Output of a DFT surrogate for known or invented materials (not calculations).

- Rb4CaGa2H10 (R32): ML-HSE06 ε_inf 2.96